A fitted model's guesses for possibly hypothetical materials.

Compound & Symmetry & Case & Functional & Result \\
\hline
SrCo₂S₃ & I4̄2d & - & ML-r2SCAN shifted to the HSE06 gap & n (E ∥ c, λ = 589 nm) 2.67 \\
BeCu₃P₁₃ & C2 & absolute temperature 300 K & ML-DFT (r2SCAN) & lattice contribution to the thermal diffusivity 1.44 mm²/s \\
Pt₂Al₂Cu & I4/mmm & - & ML-DFT (r2SCAN) & CIE L* 80.0 \\
BaZrTa₂SeO₁₁ & C2/c & - & ML-r2SCAN shifted to the HSE06 gap & α_dir(589 nm) 0.0 per μm \\